Estimates, from a fitted model

# ML-estimated thermal conductivity k [W/(m K)]; ML-estimated highest Γ-point phonon frequency [cm⁻¹]; ML-estimated melting point [K]; ML-estimated shear modulus [GPa]
tetragonal rhenium tungsten oxide Re₀.₈W₀.₂O₃ (P4/nmm) = 25.6 969 1300 75
BaCr₃BiPbF = 1.71 321 1200 27
strontium thulium selenide SrTm₂Se₄ = 1.71 204 1800 29
potassium ruthenium fluoride K₂RuF₆ = 1.60 603 880 14
Y₂Er₂Lu₂Si₆O₂₁ = 4.06 1069 2100 65
Ba₃In₇Ge₃AsSe₂₁ = 0.467 298 1100 16
Cd-Sn compound Cd₂Sn = 37.8 109 520 16
indium tin sulfide InSnS₃ = 1.12 338 1000 18
samarium aluminum oxide Sm₃Al₅O₁₂ = 8.3 859 2200 110
Sb₃P = 5.7 261 810 24
B1.83Mo5P1.17 = 24.1 587 2300 130
NbGe = 15.6 307 2000 90
tetragonal lithium yttrium lutetium fluoride LiY₀.₇Lu₀.₃F₄ (I4₁/a) = 4.51 481 1100 36
zirconium cadmium silicide Zr₃Cd₂Si₄ = 15.7 398 1800 78
tetragonal Cu₀.₆₈Ag₀.₃PrO₀.₂S₁.₈ (I4̄2d) = 0.82 403 1500 36
Ru-Li compound RuLi₃ = 30.1 417 720 15
sodium silver phosphide Na₂AgP = 1.54 303 920 16
BaAg3Bi3TeS9 = 0.350 330 980 20
hafnium nickel tin selenide Hf₂Ni₆Sn₄Se₁₃ = 0.95 259 1200 29
hexagonal Si₀.₀₄C₀.₉₆ (P6₃/mmc) = 124 1657 1400 110
CoSnIr = 10.4 235 1400 69
Co₂GeWO₇ = 2.72 913 1600 59
lithium yttrium lutetium fluoride LiY₀.₆₇Lu₀.₃₃F₄ = 4.31 487 1100 36
Ag5I2Br3 = 0.225 127 690 6.1